Estimated by a model fitted to DFT

Formula & Space group & System & Method & Remark & Result \\
\hline
zinc-blende GaSb & - & vacancy on the Sb sublattice adjacent to the W_Ga substitutional defect & surrogate HSE06 & - & binding energy at E_F = the conduction band's bottom 1.07 eV \\
Al2O3 & - & interstitially diffusing Fe, q = 0, θ-phase & ML-r2SCAN & - & kinetic barrier to long-range diffusion 0.15 eV \\
α-quartz SiO2 & - & Fe on the Si site next to a vacant O site & ML-estimated HSE06 & shallow levels aren't counted & position of the +1/0 level above the VBM 3.89 eV \\
beta-Si3N4 & P63/m & Be_Si substitution next to oxygen substituting for nitrogen & ML-HSE06 & - & charge-neutral pair binding energy 5.22 eV \\
HfO2 & - & interstitial Mn [+1], polar orthorhombic & ML-predicted r2SCAN & - & energy barrier for diffusion (excluding formation) 2.39 eV \\
hexagonal BN & - & N on B's site next to a vacancy of N & ML-estimated HSE06 & shallow levels aren't counted & E_C − ε(0/-1) 1.58 eV \\
AlN & P63mc & As interstitial, q = +1, wurtzite & ML-estimated HSE06 & - & migration enthalpy 1.18 eV \\
bixbyite In2O3 & - & Hf on In's site next to La on In's site & surrogate HSE06 & - & binding energy (positive if they attract) (Hf_In(+1) + La_In(+1) → Hf_In–La_In(+2)) -0.11 eV \\